Estimates, from a fitted model

For each compound: ML-estimated band-gap energy [eV]; ML-estimated Debye characteristic temperature [K]; ML-estimated formation enthalpy [eV atom⁻¹]; ML-estimated Young's modulus [gigapascals]
monoclinic Ca2SnAs2 (P21/c, #14) = 0.72 282 -1.0 77
Cs7K3CdAu3Cl21 = 1.88 139 -1.6 18.4
Ba2Al6CdSe12 = 3.32 224 -1.3 47.9
Zn4As2Br3 = 2.25 204 -0.72 45.1
Mg0.19Mn0.81SiN2 = 3.75 703 -1.1 231
CsLa2FeO6 = 1.33 285 -2.7 88
Sm1.85Gd0.15O3 = 5.01 378 -3.8 153
NaC2H5S = 4.59 280 -0.23 15.2
Sr2YVO6 = 2.81 455 -3.3 150
Mg9MnSi2HgP10 = 1.52 377 -0.63 86
orthorhombic HgKSe3Yb (Cmcm, #63) = 1.62 151 -1.3 37.7
SrGeS3 = 3.04 270 -1.3 49.7
Ba2Ni0.65Zn0.35SeO6 = 3.45 346 -2.1 107
LiInCu2Se6 = 1.04 214 -0.48 45.0
Na2GeSe3 = 2.39 189 -0.9 25.8
Nd0.15DyV2Bi0.85O8 = 2.73 355 -2.6 111
trigonal Li2.98Na0.02NdSb2 (P-3m1, #164) = 0.55 296 -0.9 77
CuIn0.7Ga0.3Te2 = 1.08 203 -0.34 55
Ba3Zn4Se5S2 = 2.67 248 -1.5 69
KDyZnSe3 = 2.51 200 -1.6 45.2
RbTa0.6Nb2.4Te2O12 = 3.50 319 -2.3 95
Ba6Al4La14O33 = 5.08 380 -3.6 142
Bi2Te0.05Se2.95 = 0.38 178 -0.28 49.2
Tl5Cd2I4Br5 = 2.89 108 -0.8 21.0